Properties predicted by machine learning for possibly hypothetical materials.

[ML-r2SCAN + SOC] LuAs3O9 [#63]: spin-splitting parameter α of the valence band = 0.0000 eV Å
[ML-r2SCAN + SOC] Si5H5AgN2O4 [#7]: spin-splitting parameter α of the valence band = 0.0831 eV Å
[ML-r2SCAN + SOC] CsCa7Ga8Sn7H11 [P-1]: spin-splitting parameter α of the valence band = 0.0000 eV Å
[ML-r2SCAN + SOC] Li2HgSnSe3S [#8]: spin-splitting parameter α of the valence band = 0.2309 eV Å
[ML-r2SCAN + SOC] antifluorite dicalcium germanide: spin-splitting parameter α of the valence band = 0.0000 eV Å
[ML-r2SCAN + SOC] Sc8W3Br12O [#15]: spin-splitting parameter α of the valence band = 0.0000 eV Å
[ML-r2SCAN + SOC] Na2Cu2CeS4 [#12]: spin-splitting parameter α of the valence band = 0.0000 eV Å
[ML-r2SCAN + SOC] sodium fluoride [#225]: spin-splitting parameter α of the valence band = 0.0000 eV Å
[ML-r2SCAN + SOC] silver(I) bromide [#225]: spin-splitting parameter α of the valence band = 0.0000 eV Å
[ML-r2SCAN + SOC] Ba4CdBiP6O23 [Fm-3m]: spin-splitting parameter α of the valence band = 0.0000 eV Å
[ML-r2SCAN + SOC] Ti2Sn7Ge7O32 [#71]: spin-splitting parameter α of the valence band = 0.0000 eV Å
[ML-r2SCAN + SOC] Li3BAs2O8 [#2]: spin-splitting parameter α of the valence band = 0.0000 eV Å